Estimated by a model fitted to DFT

P3121 GeO2(10-11) on Pnnm FeSe2(010) | surrogate r2SCAN+rVV10 | work of separation per unit area: 0.74 J m⁻²